Machine-learning estimates, not calculations

tetragonal Mo5Ge3 (101)/Fe2P-type Pd2Si (11-21) stack by ML-r2SCAN+rVV10 → interface separation energy 3.46 J m⁻²